# Surrogate-model predictions (not first-principles results)

Within ML-HSE06 + spin-orbit coupling, the junction between Si0.78125Ge0.21875 and Zn0.5Mg0.5S0.875Se0.125 grown on Si(001) (remark: this method failed a lab check) is found to have a conduction band offset of Zn0.5Mg0.5S0.875Se0.125 with respect to Si0.78125Ge0.21875 of 0.34 eV.

Within ML-HSE06 + spin-orbit coupling, the junction between In0.375Ga0.625P0.25Sb0.75 and In0.9375Al0.0625P0.6875Sb0.3125 grown on AlAs0.1875Sb0.8125(110) (remark: this method failed a lab check) is found to have a conduction band offset of In0.9375Al0.0625P0.6875Sb0.3125 with respect to In0.375Ga0.625P0.25Sb0.75 of -0.23 eV.

the junction between Ge and AlP grown on GaAs(001) was studied in ML-HSE06 + spin-orbit coupling (remark: this method failed a lab check), where its conduction band offset of AlP with respect to Ge equals -0.44 eV.

the junction between In0.25Al0.75P0.4375Sb0.5625 and Zn0.3125Cd0.6875S0.4375Se0.5625 grown on GaSb(001) was studied in ML-HSE06 + spin-orbit coupling (remark: this method failed a lab check), where its conduction band offset of Zn0.3125Cd0.6875S0.4375Se0.5625 with respect to In0.25Al0.75P0.4375Sb0.5625 equals -0.70 eV.

the junction between In0.25Al0.75Sb and Al0.3125Ga0.6875Sb grown on Zn0.5Mg0.5Te(110) was studied in ML-HSE06 + spin-orbit coupling (remark: this method failed a lab check), where its conduction band offset of Al0.3125Ga0.6875Sb with respect to In0.25Al0.75Sb equals -0.40 eV.

the junction between Al0.75Ga0.25As0.5625Sb0.4375 and InP grown on In0.3125Ga0.6875Sb(001) was studied in ML-HSE06 + spin-orbit coupling (remark: this method failed a lab check), where its conduction band offset of InP with respect to Al0.75Ga0.25As0.5625Sb0.4375 equals -0.54 eV.

Within ML-HSE06 + spin-orbit coupling, Zn0.375Cd0.625S0.0625Se0.9375/Zn0.3125Mg0.6875S0.25Se0.75 on InP(110) (remark: this method failed a lab check) is found to have a conduction band offset of Zn0.3125Mg0.6875S0.25Se0.75 with respect to Zn0.375Cd0.625S0.0625Se0.9375 of 0.74 eV.

Within ML-HSE06 + spin-orbit coupling, the junction between In0.375Al0.625N and Mg0.3125Cd0.25Zn0.4375O grown on ZnO(0001) (remark: this method failed a lab check) is found to have a conduction band offset of Mg0.3125Cd0.25Zn0.4375O with respect to In0.375Al0.625N of -0.19 eV.